Approximate values: calculated results with some random noise added.

Property: electron barrier from the lower sheet into the upper; system: WSi2N4/HfNCl bilayer; approximate r2SCAN+rVV10 with HSE06 band edges value: 1.33 eV.
The approximate r2SCAN+rVV10 with HSE06 band edges data give the electron barrier from the lower sheet into the upper for ZrSe3/WSi2N4 bilayer as about -1.67 eV.
The table lists the approximate r2SCAN+rVV10 with HSE06 band edges electron barrier from the lower sheet into the upper for BN/InSe bilayer as 3.70 eV.
For HfSSe/InSe bilayer, approximate r2SCAN+rVV10 with HSE06 band edges gives the electron barrier from the lower sheet into the upper as about -0.9 eV.
The entry for MgAl2Se4/WS2 bilayer records the approximate r2SCAN+rVV10 with HSE06 band edges electron barrier from the lower sheet into the upper as 0.18 eV.
Property: electron barrier from the lower sheet into the upper; system: HfNBr/GaS bilayer; approximate r2SCAN+rVV10 with HSE06 band edges value: -0.11 eV.
When HfSe3/phosphorene bilayer is treated with approximate r2SCAN+rVV10 with HSE06 band edges, the electron barrier from the lower sheet into the upper is about -0.79 eV.
Next is PbI2/BiBrTe bilayer, where approximate r2SCAN+rVV10 with HSE06 band edges puts the electron barrier from the lower sheet into the upper at 0.41 eV.
The approximate r2SCAN+rVV10 with HSE06 band edges number for the electron barrier from the lower sheet into the upper of Mo0.5W0.5S2 on WSi2N4 is about -0.9 eV.
For a system consisting of WS2/MgPSe3 bilayer, the approximate r2SCAN+rVV10 with HSE06 band edges electron barrier from the lower sheet into the upper is 0.03 eV.
For the electron barrier from the lower sheet into the upper of SnSe2/ZrSe2 bilayer, approximate r2SCAN+rVV10 with HSE06 band edges yields -0.39 eV.
For W0.75Mo0.25S2/MoSeTe bilayer, we find the approximate r2SCAN+rVV10 with HSE06 band edges electron barrier from the lower sheet into the upper to be about -0.65 eV.
Checked the approximate r2SCAN+rVV10 with HSE06 band edges electron barrier from the lower sheet into the upper for GaSe/W0.75Mo0.25Se2 bilayer and got 0.44 eV.
Checked the approximate r2SCAN+rVV10 with HSE06 band edges electron barrier from the lower sheet into the upper for MgI2/WSi2N4 bilayer and got 0.1 eV.
Within the approximate r2SCAN+rVV10 with HSE06 band edges approximation, the electron barrier from the lower sheet into the upper for WSTe/MoS2 bilayer takes the value 1.0 eV.
Going by approximate r2SCAN+rVV10 with HSE06 band edges, the electron barrier from the lower sheet into the upper for BN on HfS2 should be 3.5 eV.
When Bi2Se3/MoSe2 bilayer is treated with approximate r2SCAN+rVV10 with HSE06 band edges, the electron barrier from the lower sheet into the upper is about -1.24 eV.
Checked the approximate r2SCAN+rVV10 with HSE06 band edges electron barrier from the lower sheet into the upper for Cu2WS4 on MoTe2 and got -0.4 eV.
